Surrogate-model predictions

ruthenium (0001)/Fe3Al2Si4 (010) interface
functional: ML-predicted r2SCAN+rVV10
separation work: 4.27 J/m2

magnesium (0001)/tungsten disilicide (101) interface
functional: ML-predicted r2SCAN+rVV10
separation work: 2.2 J/m2

barium orthovanadate (0001)/bismuth niobate (010) interface
functional: ML-predicted r2SCAN+rVV10
separation work: 0.76 J/m2

Fm-3m CoSi2(111) on I4/mmm MoSi2(110)
functional: ML-predicted r2SCAN+rVV10
separation work: 3.02 J/m2

Co2AlSi2 (11-20)/hexagonal cobalt (0001) interface
functional: ML-predicted r2SCAN+rVV10
separation work: 4.24 J/m2

holmium arsenide (100)/CuAl (10-1) interface
functional: ML-predicted r2SCAN+rVV10
separation work: 1.66 J/m2

I4/mcm CuAl2(211) on R32 Ni3S2(21-31)
functional: ML-predicted r2SCAN+rVV10
separation work: 1.66 J/m2

SrPd2 (111)/silver oxide (110) interface
functional: ML-predicted r2SCAN+rVV10
remark: this method failed a lab check: work of separation
separation work: 2.92 J/m2

Zn2PN3 (100)/platinum tetrafluoride (010) interface
functional: ML-predicted r2SCAN+rVV10
separation work: 1.31 J/m2

Na(110) on HfO2(−111) (baddeleyite structure)
functional: ML-predicted r2SCAN+rVV10
remark: this method failed a lab check: a work of adhesion's change between two substrates
ideal work of separation (W_sep): 0.62 J/m2

hafnium disilicide (001)/rubidium iodide (100) interface
functional: ML-predicted r2SCAN+rVV10
remark: this method failed a lab check: work of separation
separation work: 0.37 J/m2

Hf3Al3C5 (0001)/Pt3Ge (101) interface
functional: ML-predicted r2SCAN+rVV10
separation work: 4.38 J/m2

scandium dodecaboride (100)/potassium auride oxide (100) interface
functional: ML-predicted r2SCAN+rVV10
remark: this method failed a lab check: work of separation
separation work: 1.13 J/m2

yttrium phosphide (100)/Pd13Te3 (100) interface
functional: ML-predicted r2SCAN+rVV10
separation work: 2.21 J/m2

VNi3 (001)/NdHg (100) interface
functional: ML-predicted r2SCAN+rVV10
separation work: 3.44 J/m2

beryllium selenide (111)A/vanadium pentoxide (001) interface
functional: ML-predicted r2SCAN+rVV10
separation work: 1.1 J/m2

Nb3S4 (11-20)/discandium carbide (0001) interface
functional: ML-predicted r2SCAN+rVV10
separation work: 2.47 J/m2

platinum manganese (110)/strontium oxide (100) interface
functional: ML-predicted r2SCAN+rVV10
remark: this method failed a lab check: work of separation
separation work: 1.08 J/m2

cobalt digermanide (110)/Ba3P4 (010) interface
functional: ML-predicted r2SCAN+rVV10
remark: this method failed a lab check: work of separation
separation work: 1.56 J/m2

tantalum digermanide (0001)/tin monosulfide (100) interface
functional: ML-predicted r2SCAN+rVV10
remark: this method failed a lab check: work of separation
separation work: 1.07 J/m2

boron (01-12)/disilicon dinitride oxide (110) interface
functional: ML-predicted r2SCAN+rVV10
separation work: 3.29 J/m2

molybdenum disilicide (001)/indium disilicate (010) interface
functional: ML-predicted r2SCAN+rVV10
remark: this method failed a lab check: work of separation
separation work: 2.53 J/m2

Fm-3m Ir2P(110) on R3c BiAlO3(11-20)
functional: ML-predicted r2SCAN+rVV10
remark: this method failed a lab check: work of separation
separation work: 1.76 J/m2

Ba3SnO (100)/molybdenum (100) interface
functional: ML-predicted r2SCAN+rVV10
separation work: 2.11 J/m2

P63/mmc NbSe2(0001) on Pnma NiSi(111)
functional: ML-predicted r2SCAN+rVV10
separation work: 1.52 J/m2

iridium (111) deposited on Zr-terminated aluminium diboride-structured zirconium diboride (0001)
functional: ML-predicted r2SCAN+rVV10
remark: this method has passed no lab check, and failed one on pairs that react
ideal work of separation (W_sep): 5.92 J/m2

tungsten carbide (10-10)/silver orthosilicate (111) interface
functional: ML-predicted r2SCAN+rVV10
remark: this method failed a lab check: work of separation
separation work: 1.48 J/m2

tantalum diarsenide (20-1)/chrome carbide (101) interface
functional: ML-predicted r2SCAN+rVV10
separation work: 3.04 J/m2

Fd-3m ZnAl2O4(110) on Pa-3 PtP2(110)
functional: ML-predicted r2SCAN+rVV10
separation work: 1.49 J/m2

scandium trialuminide (100)/neodymium monotelluride (100) interface
functional: ML-predicted r2SCAN+rVV10
separation work: 1.26 J/m2

Fm-3m YB12(100) on Fm-3m HoS(100)
functional: ML-predicted r2SCAN+rVV10
separation work: 2.18 J/m2

VRh3 (111)/copper (111) interface
functional: ML-predicted r2SCAN+rVV10
separation work: 3.88 J/m2